Machine-learning estimates, not calculations

## PtP2(110) deposited on RbAu(110)
ML-predicted r2SCAN+rVV10 results
interface separation energy: 1.12 J m-2

## Ru7B3(0001) deposited on Rb2SnCl6(111)
ML-predicted r2SCAN+rVV10 results
remark: this method failed a lab check: work of separation
interface separation energy: 1.32 J m-2

## HfRu(100) deposited on SiO2(110) (I-42d)
ML-predicted r2SCAN+rVV10 results
remark: this method failed a lab check: work of separation
interface separation energy: 2.99 J m-2

## Cmcm Pd3S(111) on R-3m NaN3(01-12)
ML-predicted r2SCAN+rVV10 results
remark: this method failed a lab check: work of separation
interface separation energy: 0.67 J m-2

## V6C5(0001) deposited on TlSbTe2(0001)
ML-predicted r2SCAN+rVV10 results
remark: this method failed a lab check: work of separation
interface separation energy: 0.78 J m-2

## KPrS2(0001) deposited on CdAs2(100)
ML-predicted r2SCAN+rVV10 results
interface separation energy: 0.64 J m-2

## Co2Si(001) deposited on TaSb2(10-1)
ML-predicted r2SCAN+rVV10 results
interface separation energy: 2.62 J m-2

## TiB(210) deposited on Li(110)
ML-predicted r2SCAN+rVV10 results
interface separation energy: 1.85 J m-2

## Y(0001)–ζ-Fe2N-structured V2C(111) interface
ML-predicted r2SCAN+rVV10 results
remark: this method has passed no lab check, and failed one on pairs that react
work of interfacial separation per unit area: 3.32 J m-2

## TiIr3(100) deposited on Zn(0001)
ML-predicted r2SCAN+rVV10 results
interface separation energy: 3.9 J m-2

## Pt(100) deposited on Co2FeSi(110)
ML-predicted r2SCAN+rVV10 results
interface separation energy: 4.77 J m-2

## Pm-3m BaNbO3(111) on P-3m1 PtSe2(0001)
ML-predicted r2SCAN+rVV10 results
interface separation energy: 1.88 J m-2

## Ti5Se4(110) deposited on Ta4N5(100)
ML-predicted r2SCAN+rVV10 results
interface separation energy: 1.89 J m-2

## Pt2B(0001) deposited on ZrW2(110)
ML-predicted r2SCAN+rVV10 results
interface separation energy: 5.18 J m-2

## PdCoO2(01-12) deposited on InAs(110)
ML-predicted r2SCAN+rVV10 results
remark: this method failed a lab check: work of separation
interface separation energy: 1.18 J m-2

## Cmcm FeAl6(001) on P-3m1 Li2CeP2(0001)
ML-predicted r2SCAN+rVV10 results
remark: this method failed a lab check: work of separation
interface separation energy: 1.16 J m-2